compound & symmetry & method & remark & highest phonon wavenumber at q = 0 (without LO–TO splitting) [cm^-1] \\
\hline
Ca3Pt2O7 & Cmcm & ML-PBE0 & without LO-TO splitting & 705 \\
MgZr2F10 & C2/c & ML-PBEsol+U & without LO-TO splitting & 660 \\
Sr2Cu & Pnma & ML-r2SCAN+rVV10 & without LO-TO splitting & 149 \\
Ca3ScAlSb4 & Cc & ML-r2SCAN & without LO-TO splitting & 317 \\
TcO & P-1 & ML-r2SCAN & without LO-TO splitting & 618 \\
Np8SbW7O48 & R-3 & ML-r2SCAN+U & without LO-TO splitting & 1017 \\
SrMg3SiN4 & I41/a & ML-r2SCANh & without LO-TO splitting & 894 \\
Ga(OH)2·H2O & R3 & ML-r2SCAN & without LO-TO splitting & 3680 \\
HBO2 & Pna21 & ML-r2SCAN & without LO-TO splitting & 3162 \\
Rb2ZnI4 & Pnma & ML-r2SCAN+U+rVV10 & without LO-TO splitting & 187 \\
KNiF3 & P4/mbm & ML-r2SCAN & without LO-TO splitting & 490 \\
Al6SnSe3O13 & C2/m & ML-r2SCAN+U & without LO-TO splitting & 924 \\
RbBaHgBi & F-43m & ML-r2SCAN+rVV10 & without LO-TO splitting & 105 \\
ZrAs2 & P-3m1 & ML-r2SCAN+rVV10 & without LO-TO splitting & 232 \\
LaHfNbIn6O14 & Pbca & ML-r2SCAN & without LO-TO splitting & 724 \\
BaRh(PO4)2 & C2/m & ML-r2SCAN & without LO-TO splitting & 1157 \\
PdHfF6 & P-31c & ML-r2SCAN & without LO-TO splitting & 631 \\
AgCuZrS3 & Cmcm & ML-r2SCAN & without LO-TO splitting & 331 \\
Cs2CoI4 & Pnma & ML-r2SCAN+U+rVV10 & without LO-TO splitting & 201 \\
Zn8PtTe7 & F-43m & ML-r2SCAN & without LO-TO splitting & 193 \\
Cs5Ta2C2I6N2 & R-3m & ML-r2SCAN+rVV10 & without LO-TO splitting & 1974 \\
KCaAsO4 & Pnma & ML-r2SCAN & without LO-TO splitting & 883 \\
TeMo12Se3O48 & P-1 & ML-r2SCAN+U & without LO-TO splitting & 1069 \\
ScMnO4 & Fdd2 & ML-r2SCAN+U & without LO-TO splitting & 831 \\